Estimates, from a fitted model

Columns: ML-estimated melting point [kelvin]; ML-estimated shear modulus [GPa]; ML-estimated thermal conductivity κ [W m⁻¹ K⁻¹]; ML-estimated Debye temperature [K]
Mg3Hf | 1177 33.1 45.3 316
HfSnTe3 | 1317 18.1 0.88 163
NdFe3O6 | 1797 62 4.52 466
Cs2EuBr4 | 964 6.9 0.71 121
EuBr2 | 1044 12.5 1.02 162
TeBr4 (Pa-3) | 458 5.6 0.52 114
Al2O | 1473 66 32.4 622
Hg0.912Zn0.038Sr2CuO4.007 | 1488 38.7 2.62 306
ScCo2Pb | 1484 56 21.7 312
NiAu2 | 1302 43.2 103 221
RbPd4 | 1427 34.7 30.3 230
BaSiGa2Se6 | 1228 20.0 0.65 220
Na3LaCl6 | 854 10.5 1.04 236
NdYbO3 | 2591 71 3.22 391
LaTl2Br6 (P-3m1) | 790 7.6 0.414 120
OOs | 1988 104 52 363
Ni2GeBr8 | 595 8.9 1.01 146
EuCo | 1055 20.6 5.5 182
Cl2Ge (I4/mmm) | 427 9.8 1.50 190
Ru3Ge | 1875 104 16.5 403
NaAs (P2_1/c) | 852 13.5 1.35 243
Si4PbTe3 | 939 17.4 2.59 197
KLu7Se11 | 1864 23.9 1.78 198
AgBO2 | 1048 18.6 2.89 280